Surrogate-model predictions

When F substituting for Si directly beside the In_Si substitutional defect in diamond cubic Si [Fd-3m] is calculated with surrogate HSE06 (remark: shallow levels aren't counted), the ε(+1/0) − E_V is 0.66 eV.
When K at an interstitial site as a nearest neighbour of Ti on the Hf sublattice in monoclinic HfO2 is calculated with surrogate HSE06 (remark: shallow levels aren't counted), the ε(+2/+1) above the valence band maximum is 0.25 eV.